{"formula": "WSeS", "sg": "P-6m2", "xc": "ML-r2SCAN and r2SCAN+rVV10", "low-frequency dielectric constant": 11.5}
{"formula": "InGaAs2 (110) with a Ni3B overlayer", "xc": "ML-r2SCAN with HSE06 band edges", "remark": "this method failed a lab check", "Schottky barrier height for electrons [eV]": -0.09}
{"formula": "Cd3Ti2ZrK4O11", "sg": "P2, No. 3", "xc": "ML-r2SCANh", "ion-clamped dielectric constant": 3.75}
{"formula": "MnCd2O4", "sg": "P4_122, No. 91", "xc": "ML-r2SCAN+U and HSE06", "low-frequency dielectric constant": 12.6}